- Hf4VIr3 (I4/mmm): ML-DFT (r2SCAN) bulk over shear modulus 2.62
- CaCuGaI6 (P-31c): ML-DFT (r2SCAN) bulk over shear modulus 1.99
- Al3CuMg3Si2 (P-62m): ML-DFT (r2SCAN) bulk over shear modulus 1.58
- AlNbRh (P4/nmm): ML-DFT (r2SCAN) bulk over shear modulus 2.22
- ordered Ti0.5Hf0.5Ge2 (Amm2): ML-DFT (r2SCAN) bulk over shear modulus 1.50
- C6KLi3NiO12 (C2/c): ML-r2SCAN+U bulk over shear modulus 2.38
- AsP4S3Y8 (R-3m): ML-DFT (r2SCAN) bulk over shear modulus 1.45
- N7NaZr5 (Cmcm): ML-DFT (r2SCAN) bulk over shear modulus 2.17
- P2S3 (diphosphorus trisulfide) (R-3m): ML-r2SCAN+rVV10 bulk over shear modulus 1.39
- Br3La2N (Ibam): ML-DFT (r2SCAN) bulk over shear modulus 2.63
- CaHI (P4/nmm): ML-DFT (r2SCAN) bulk over shear modulus 1.40
- Bi6CoRh (C2/m): ML-DFT (r2SCAN) bulk over shear modulus 1.77
- Ni2O7Y2 (P-1): ML-r2SCAN+U bulk over shear modulus 2.22
- CNTh (C2/m): ML-DFT (r2SCAN) bulk over shear modulus 3.16
- Si5Ta (P4/mbm): ML-DFT (r2SCAN) bulk over shear modulus 1.61
- Cu3LaZn2 (Cmcm): ML-DFT (r2SCAN) bulk over shear modulus 3.20
- AgPSc4Se2 (P2/m): ML-DFT (r2SCAN) bulk over shear modulus 2.01
- Rb3PO4 (rubidium phosphate) (Pmn2_1): ML-DFT (r2SCAN) bulk over shear modulus 2.71
- ordered Sr0.5Ca0.5Ni (C2/m): ML-DFT (r2SCAN) bulk over shear modulus 1.97
- Ge6Nb10S (P-31m): ML-DFT (r2SCAN) bulk over shear modulus 1.86
- Al4O9Sc2 (Pbam): ML-DFT (r2SCAN) bulk over shear modulus 1.82
- Ge4MgRh6 (P-6m2): ML-DFT (r2SCAN) bulk over shear modulus 2.83
- AgCu2Pd9 (P4/mmm): ML-DFT (r2SCAN) bulk over shear modulus 3.45
- Cd3H12Ir2 (P1): ML-DFT (r2SCAN) bulk over shear modulus 2.28